This document contains no calculations or measurements, only machine-learned estimates of what each named method would give. Some random noise has been added.

Result for interstitial Au next to interstitial B in zinc-blende GaSb (F-43m), ML-predicted hybrid DFT (HSE06) level, binding energy E_b for neutral pair from neutral constituents (positive means attraction): about 1.4 eV.
Within the ML-predicted DFT (r2SCAN) approximation, the segregation energy per atom (most stable interface position minus a position inside the semiconductor) for interstitial Zr at the interface between Cd and Si (001) (remark: an idealized interface) takes the value -1.8 eV.
Applied to a single Hf interstitial at the junction of Zr5Ge3 (Mn5Si3 type) and Si (111) (remark: an idealized interface), ML-predicted DFT (r2SCAN) gives the minimum segregation energy (interface minus semiconductor interior, at the most favourable site) as -2.86 eV.
Modelling an interface holding Zr at 1.20 monolayer coverage between Au (001) and Ni2B (112) (CuAl2 type) (remark: this method has passed no lab check, and failed one on pairs that react) with ML-predicted r²SCAN+rVV10, one finds that the relaxed separation work is about 5.09 J/m2.
Modelling a vacancy of Se next to interstitial Li in zinc-blende ZnSe (F-43m) with ML-predicted hybrid DFT (HSE06), one finds that the binding energy (positive if they attract) (between neutral defects) is 1.1 eV.
Next is Ba (110)/TiN (110) (rock salt type) with 5.0 atoms/nm² of Cl between film and substrate (remark: this method has passed no lab check, and failed one on pairs that react), where ML-predicted r²SCAN+rVV10 puts the work of separation after relaxation at 1.9 J/m2.
Here the segregation energy (final minus initial energy as the dopant leaves the semiconductor interior for the best interface site) for Te substituting for Si at the Si (111) face beneath a layer of Ir2Si (Co2Si type) (remark: an idealized interface) is given by ML-predicted DFT (r2SCAN) as -1.7 eV.
Within the ML-predicted hybrid DFT (HSE06) approximation, the trap binding energy (last interstitial only, all species neutral, positive if trapped) for the defect in silicon-I made by adding an interstitial Ta atom to a vacancy decorated with one Ga on adjacent substitutional sites takes the value about 3.2 eV.
Within ML-predicted hybrid DFT (HSE06), the pair binding energy (neutral pair from neutral constituents, > 0 is attractive) for the (As_Hf–Ba_Zr) defect complex in HfZrO4 (#7, ordered alloy phase) comes to about 4.7 eV.
This section concerns the Nb (110)-on-BaF2 (110) (fluorite type) interface carrying C at a dose of 3.7e14 cm^-2 (remark: not checked against measurements), whose film-substrate work of separation (including relaxation, with the impurity remaining on the surface where it is more stable) in ML-predicted DFT (r2SCAN) is 0.3 J/m2.
Within ML-predicted hybrid DFT (HSE06), the pair binding energy for substitutional Ca on the W site as a nearest neighbour of Cl at a site normally held by Se in WSe2 monolayer (remark: all defects neutral) comes to about 2.2 eV.
Property: segregation energy (minimum dopant energy over interface sites minus its energy within the semiconductor); system: an interface between Rh2Si and Si (110) containing the Sc interstitial (remark: an idealized interface); ML-predicted DFT (r2SCAN) value: -3.8 eV.
The ML-predicted hybrid DFT (HSE06) interstitial detachment energy (cost of moving the added interstitial far from the cluster, all species neutral) for a vacancy with four N on neighbouring lattice sites in diamond cubic Si (Fd-3m, #227) with an extra C atom between lattice sites attached is about 1.7 eV.
